triclinic Cr2Ti4O11 (space group P-1); ML-r2SCAN+U shifted to the HSE06 gap; direct optical absorption coefficient α at λ = 589 nm: 0.0 per μm
monoclinic RbSbSe2 (space group P2_1/c); ML-r2SCAN+rVV10 shifted to the HSE06 gap; direct optical absorption coefficient α at λ = 589 nm: 0.3 per μm
monoclinic K6SnGeSe4S4 (space group P2/m); ML-r2SCAN shifted to the HSE06 gap; direct optical absorption coefficient α at λ = 589 nm: 0.0 per μm
orthorhombic F7H8IN (space group P2_12_12_1); ML-r2SCAN+rVV10 shifted to the HSE06 gap; direct optical absorption coefficient α at λ = 589 nm: 0.0 per μm